Predictions of a model fitted to DFT for real and hypothetical materials (not first-principles results)

K4 O6 Os1 Ti1 (space group C2) was studied in ML-r2SCAN shifted to the HSE06 gap, where its onset of direct absorption at 1 per μm equals 2.18 eV. FePt4Cu4 (space group I4/mmm) was studied in ML-r2SCAN, where its density equals 15.0 g/cm³. Within ML-r2SCAN, Ba1 Ga2 Ni1 Ru1 Y1 (space group Cmcm) is found to have a lowest plasmon of 12.0 eV. Ge4 Ir2 K3 (space group C2/m) was studied in ML-r2SCAN, where its interband ε2 (2 eV) equals 8.9. Within ML-r2SCAN, Pt2 Sr4 Zn3 (space group C2/m) is found to have a formation energy with spin-orbit coupling of -0.53 eV/atom. Within ML-r2SCAN, Br1 H1 O1 Ra1 (space group Pnma) is found to have a strongest infrared line of 493 cm-1. Hf2 P1 S2 (space group R-3m) was studied in ML-r2SCAN+rVV10, where its lowest plasma frequency equals 1.09 eV. Within ML-r2SCAN, In1 Ir1 Ni1 Y1 (space group F-43m) is found to have a unscreened plasma energy of free electrons of 5.18 eV. CsIrO4 (space group I41/a) was studied in ML-r2SCAN, where its hole mass (in the ab plane) equals 25.5 m_e. Within ML-r2SCAN shifted to the HSE06 gap, Cr1 H6 Rb3 (space group Fm-3m) is found to have an onset of direct absorption at 1 per μm of 5.09 eV. a Ni3B contact on CdS(0001) was studied in ML-r2SCAN with HSE06 band edges (remark: this method failed a lab check), where its hole barrier equals 1.97 eV. Within ML-r2SCAN+rVV10, CsAgTeCl6 (space group P312) is found to have a hole mass (in the ab plane) of 19.3 m_e. Cu3 Rb3 S8 Si1 (space group P-4) was studied in ML-r2SCAN+rVV10 shifted to the HSE06 gap, where its onset of direct absorption at 1 per μm equals 2.07 eV. Within ML-r2SCAN+rVV10, R-3m As(0001) on Fm-3m TiC(100) is found to have a contact potential of -0.17 eV. Within ML-r2SCAN+D4, S4 Sn3 Sr1 (space group R3m) is found to have a predicted least direct gap of 0.75 eV. Within ML-r2SCAN+rVV10 with HSE06 band edges, rhombohedral InSe(0001) grown on cubic SnF3(111) is found to have a conduction offset (film less substrate) of -1.25 eV. Within ML-r2SCAN, C2 Sc3 Te2 Zr1 (space group P3m1) is found to have a colour CIELAB (L*) of 69.7. Within ML-r2SCAN+rVV10, CuPd2S4 (space group P3m1) is found to have a net moment of 0.000 μB/atom. Within ML-r2SCAN, Mn10 Mo5 Ni3 Rh18 (space group P-3m1) is found to have a mean interband ε2 from 800 to 2500 nm of 60.5. C16H12CoN6S2 (space group P21) was studied in ML-r2SCAN with spin–orbit coupling, where its valence spin splitting equals 0.09 meV. Within ML-r2SCAN+rVV10 with HSE06 band edges, Pnma Ca2Ge(011) on Pnma CaSnO3(001) is found to have a conduction offset (film less substrate) of 0.36 eV. Within ML-HSE06, Ga1 N4 P1 Zn2 (space group Pmn21) is found to have a predicted band gap with spin-orbit coupling of 3.72 eV. C3 Ca2 Ni4 Si1 (space group P4mm) was studied in ML-r2SCAN, where its elastic constant (C66) equals 48.1 GPa. Ba1 Ge2 Ni2 Sr1 (space group C2/c) was studied in ML-r2SCAN+rVV10, where its widest phonon gap equals 18 cm-1. Within ML-r2SCAN, Ca1 O12 Pt2 Sr1 Te2 (space group P-1) is found to have an electron mass (along c) of 4.9 m_e. Within ML-r2SCAN shifted to the HSE06 gap, Ag1 Ba1 P1 (space group P63/mmc) is found to have an efficiency of an ideal solar cell 0.5 μm thick by direct absorption of 18.5 %. Ti2Ir3Si5 (space group Ibam) was studied in ML-r2SCAN, where its states at Fermi level equals 0.346 per eV per atom. Within ML-r2SCAN, Ag2 Ba1 Cu2 O8 Sn1 (space group P-1) is found to have a hole density of states mass of 6.0 m_e. InAlCO (space group R-3m) was studied in ML-DD-r2SCANH, where its excess of the least direct gap over the band gap by DD-r2SCANH equals 0.274 eV. Ag1 Cs1 S1 (space group Cmcm) was studied in ML-HSE06, where its predicted least direct gap equals 3.15 eV. Ca4 Sn1 Zn3 (space group R-3m) was studied in ML-r2SCAN, where its predicted band gap with spin-orbit coupling equals 0.00 eV. Ca1 Co1 Fe1 O5 Sr1 (space group C2/c) was studied in ML-r2SCAN, where its magnetisation equals 0.003 T.